# Output of a DFT surrogate for possibly hypothetical materials

Q: What does ML-DFT-r2SCAN give for Bi2NbZr (space group I4/mmm)?
A: The predicted energy gap including spin-orbit interaction is 0.0 eV.

Task: estimate the ML-r²SCAN with HSE06 band edges result for the point defect Cr_Sc in scandium(III) sulfide (Sc2S3) (space group P-1) (under the most favorable growth conditions for the defect) (remark: further charges may be stable).
Answer: E_f(q = 0, E_F = E_VBM) 0.5 eV

Task: estimate the ML-DFT-r2SCAN result for ZnGeAsP (space group P-3) (at 300 K).
Answer: percentage share of four-phonon interactions in the scattering of heat-conducting phonons 8

Task: estimate the ML-DFT-r2SCAN result for Sn6CaBa (space group P-6m2).
Answer: imaginary part of the dielectric constant due to interband transitions at 1.25 eV 26

Task: estimate the ML-DFT-r2SCAN result for Zn3Mn (space group Pm-3m).
Answer: absolute spin polarisation at the Fermi level 1 %

Q: What does ML-DFT-r2SCAN give for OsSc5Sb2 (space group I4/mcm)?
A: The C33 is 125 GPa.

Q: What does ML-r²SCAN and r²SCAN+rVV10 give for magnesium selenide (MgSe) (space group R3m)?
A: The electronic polarisability is 7 Å³ per formula unit.

Q: What does ML-DFT-r2SCAN give for CaAsC (space group P21/m)?
A: The imaginary part of the dielectric constant due to interband transitions at 1.25 eV is 4.8.

Task: estimate the ML-r²SCAN+rVV10 result for a-Sc18Ge11Si20Se51 (remark: a learned potential made the glass).
Answer: average number of nearest neighbors per atom 4

Q: What does ML-r²SCAN+rVV10 give for CaAl2SiS6 (space group C2/c)?
A: The predicted a_V (lowest direct gap) is 1.5 eV.

Q: What does ML-DFT-r2SCAN give for Co3VY (space group P-3m1)?
A: The density of states at the Fermi energy is 0.7 per eV per atom.

Q: What does ML-r²SCAN+rVV10 give for orthorhombic hafnium monosilicide (210) deposited on cubic TiRu(100)?
A: The contact potential is 0.2 eV.